| compound | functional | remark | hole barrier [eV] |
|---|---|---|---|
| CoSi₂(111)/HfS₂(0001) | ML-r2SCAN+rVV10 with HSE06 band edges | this method failed a lab check | 1.52 |
| Ni₃P(100)/Sr₃GaN₃(0001) | ML-r2SCAN+rVV10 with HSE06 band edges | this method failed a lab check | 1.73 |
| Fm-3m Cu(110) on Fm-3m CaS(100) | ML-r2SCAN+rVV10 with HSE06 band edges | this method failed a lab check | 2.59 |
| P-3m1 Ag2F(10-10) on P2/c GdTaO4(010) | ML-r2SCAN+rVV10 with HSE06 band edges | this method failed a lab check; 4f levels left out | 3.37 |
| Al(111)/SrMg₂As₂(0001) | ML-r2SCAN+rVV10 with HSE06 band edges | this method failed a lab check | 0.98 |
| Fm-3m ZrC(100) on R-3c GaF3(10-14) | ML-r2SCAN+rVV10 with HSE06 band edges | this method failed a lab check | 6.32 |
| TaB₂(0001)/triclinic HfZrO₄(001) [baddeleyite (001)] | ML-r2SCAN+rVV10 with HSE06 band edges | this method failed a lab check | 4.27 |
| Gd₂BiO₂(001)/HgF₂(100) | ML-r2SCAN+rVV10 with HSE06 band edges | this method failed a lab check; 4f levels left out | 2.74 |
| Ti₅Si₃(10-11)/AgYTe₂(101) | ML-r2SCAN+rVV10 with HSE06 band edges | this method failed a lab check | 0.86 |
| Fm-3m Pt(111) on F-43m AlAs(110) | ML-r2SCAN+rVV10 with HSE06 band edges | this method failed a lab check | 1.14 |
| Rh(110)/MgO(100), lattice match 2 | ML-r2SCAN+rVV10 with HSE06 band edges | this method failed a lab check | 3.28 |
| HfIr₃(111)/Si(100) | ML-r2SCAN+rVV10 with HSE06 band edges | this method failed a lab check | 0.58 |
| MoSi₂(110)/rhombohedral BaTiO₃(11-20) | ML-r2SCAN+rVV10 with HSE06 band edges | this method failed a lab check | 3.41 |
| YB₂(11-20)/cubic C(110), lattice match 3 | ML-r2SCAN+rVV10 with HSE06 band edges | this method failed a lab check | 1.19 |
| PtSi(011)/Li₃Sb(110), lattice match 3 | ML-r2SCAN+rVV10 with HSE06 band edges | this method failed a lab check | 0.37 |
| Ni₃Sn₄(001)/SrMg₂Bi₂(0001) | ML-r2SCAN+rVV10 with HSE06 band edges | this method failed a lab check | -0.02 |